These calculated values have been blurred a little, so none is exact

approximate HSE06 run on hexagonal BN, nearest-neighbour pair of one C atom in place of a host N atom and one Mg atom in place of a host B atom finished: charge-neutral pair binding energy = 1.16 eV
approximate HSE06 run on alpha-quartz SiO2, 1NN complex of substitutional Al on the Si site with the S-on-O substitution (remark: Al_Si–S_O(+3) may not be converged) finished: charge transition level (+3/+2) below the conduction band minimum = 6.98 eV
approximate HSE06 run on wurtzite AlN, substitutional Ca on the Al site adjacent to O at a site normally held by N (remark: at or just beyond a band edge in HSE06) finished: 0/-2 ionization level above the VBM = 5.67 eV
approximate HSE06 run on α-Al2O3, Ca_Al-N_O pair finished: binding energy (positive if they attract) (Ca_Al(-1) + N_O(-1) → Ca_Al–N_O(-2)) = -1.03 eV
approximate HSE06 run on Hf0.5Zr0.5O2 in hafnia's polar orthorhombic form, with Hf and Zr in alternate (001) planes, H interstitial and substitutional W on the Hf site on neighbouring sites finished: +1/0 thermodynamic level below the CBM = 1.46 eV
approximate r2SCAN run on C [Fd-3m], mobile interstitial B in charge state -1, diamond-cubic, unpaired electrons: 2 finished: rate-limiting migration barrier (in all three dimensions) = 3.6 eV
approximate HSE06 run on wurtzite GaN, Al at a site normally held by Ga adjacent to the Li interstitial finished: binding energy (positive if they attract) (Al_Ga(0) + Li_i(+1) → Al_Ga–Li_i(+1)) = 0.16 eV
approximate HSE06 run on 3C-GaP, first-neighbour pair formed by substitutional O on the P site and substitutional Si on the Ga site finished: binding energy (attraction positive) for O_P(-1) + Si_Ga(+1) → O_P–Si_Ga(0) = 1.37 eV
approximate HSE06 run on α-quartz GeO2, N_O substitutional defect in the first coordination shell of substitutional Al on the Ge site (remark: Al_Ge–N_O(+2) has rearranged away from the named sites; the host may rearrange around Al_Ge–N_O(+2); the host may rearrange around N_O(+2)) finished: Fermi-level-dependent binding energy at the host's own trapped hole's level = 1.87 eV
approximate HSE06 run on crystalline InGaZnO4, with Ga and Zn ordered in rows, N at an O site beside N at an O site finished: binding energy (positive if they attract) (between neutral defects) = 0.3 eV
approximate r2SCAN meta-GGA run on rhombohedral LaAlO3 [R-3c], interstitial vanadium diffusion, 2+ charge state, unpaired electrons: 3 finished: migration barrier (along [1 2 -1]) = 0.96 eV
approximate HSE06 run on monoclinic ZrO2 [P21/c], C_O-Ta_Zr complex (remark: at or just beyond a band edge in HSE06) finished: thermodynamic charge transition level (-1/-2) from the valence band = 5.25 eV
approximate HSE06 run on 2H-WSe2, substitutional O on the Se site immediately neighbouring a single Se vacancy finished: binding energy when E_F lies at mid-gap = 0.11 eV
approximate HSE06 run on AlAs [F-43m], Ti_int carrying total charge +1, zinc-blende, unpaired electrons: 3 finished: migration barrier (in all three dimensions) = 2.38 eV
approximate HSE06 run on zinc-blende InP [F-43m], Be on the In site paired with Sn substituting for In finished: neutral binding energy = 1.28 eV
approximate HSE06 run on beta-Si3N4 [P63/m], vacant N site beside O substituting for N (remark: the host may rearrange around O_N–v_N(-4); O_N–v_N(-4) may not be converged; the host may rearrange around O_N(-3); some electrons of O_N(-3) may be the host's own) finished: binding energy of the -4 complex = 0.62 eV
approximate HSE06 run on zinc-blende GaAs [F-43m], C-on-As substitution paired with H at an interstitial site at nearest-neighbour distance finished: binding energy (positive if they attract) (Fermi level at mid-gap) = 1.36 eV
approximate HSE06 run on β-Ga2O3, nearest-neighbour pair of Ca occupying one Ga site and Cl occupying one O site finished: stabilization energy of the pair in Ca_Ga(0) + Cl_O(+1) → Ca_Ga–Cl_O(+1) = -0.38 eV
approximate HSE06 run on ferroelectric orthorhombic HfO2, N substituting for O immediately neighbouring one Al atom in place of a host Hf atom finished: reaction energy gain for Al_Hf(-1) + N_O(-1) → Al_Hf–N_O(-2) = -0.43 eV
approximate HSE06 run on zircon-type ZrSiO4, Y_Zr-H_i pair finished: binding energy for all-neutral constituents = 6.56 eV
approximate HSE06 run on bulk 2H-WS2, O at a S site paired with the S vacancy finished: neutral-state association energy = 0 eV
approximate HSE06 hybrid DFT run on 4H-SiC, complex of a Be-for-Si substitution and a vanadium-for-Si substitution finished: binding energy Eb (isolated defects minus complex) for Be_Si^{-} + vanadium_Si^{+} -> (Be_Si–vanadium_Si)^{0} = 1.11 eV
approximate HSE06 run on zinc-blende BAs, nearest-neighbour pair of the Si_As substitutional defect and an empty As lattice site (remark: Si_As–v_As(0) can rearrange into a lower defect; v_As(0) can rearrange into a lower defect) finished: charge-neutral pair binding energy = 1.85 eV
approximate HSE06 run on tetragonal SrTiO3 [I4/mcm], nearest-neighbor pair of substitutional niobium on the titanium sublattice and aluminum in place of one titanium atom (remark: sensitive to the host's soft mode; the perfect host can distort, which the reference lacks) finished: charge-neutral pair binding energy = 2.73 eV
approximate HSE06 run on MgO [Fm-3m], F on the O sublattice paired with the V_Mg defect at nearest-neighbour distance finished: charge-conserving binding energy for F_O(+1) + v_Mg(-2) → F_O–v_Mg(-1) = 2.02 eV
approximate HSE06 run on cubic CdTe, 1NN complex of As on the Te sublattice with Ag substituting for Cd (remark: the host may rearrange around As_Te(+1)) finished: charge-conserving binding energy for Ag_Cd(0) + As_Te(+1) + h⁺ → Ag_Cd–As_Te(+2) = 0.56 eV
approximate HSE06 run on Y2O3, Cl_O bound to a nearest-neighbour O vacancy carrying total charge +1, bixbyite (remark: At the highest saddle the closed shell isn't the lowest electronic state; If the spin changes on the way, to 2 unpaired electrons, the barrier in r2SCAN could be as low as 2.29 eV) finished: migration energy (in all three dimensions) = 2.24 eV
approximate HSE06 run on zinc-blende SiGe [F-43m], B replacing a Ge atom paired with Ga replacing a Si atom, an ordered alloy finished: binding energy evaluated at the valence band's top = -0.55 eV
approximate HSE06 run on In2O3 [Ia-3], Ti migration by the vacancy mechanism, bixbyite, on In's site, paired with a vacancy of In, charge -2 (remark: The lowest form's or the saddle's largest moves, in the smaller cell and then in HSE06, add up to over 0.8 Å, so HSE06's value is less sure) finished: diffusion barrier (in all three dimensions) = 2.31 eV
approximate r2SCAN run on orthorhombic Si2N2O, Sn on interstitial sites in the +2 charge state finished: migration barrier (along [0 0 1]) = 1.13 eV
approximate HSE06 run on diamond cubic Si, Se-on-Si substitution and one Ge atom in place of a host Si atom side by side finished: binding energy associated with Ge_Si(0) + Se_Si(+1) → Ge_Si–Se_Si(+1) = -0.18 eV
approximate HSE06 run on alpha-CaF2, O on F's site next to interstitial F finished: charge-neutral pair binding energy = 2.11 eV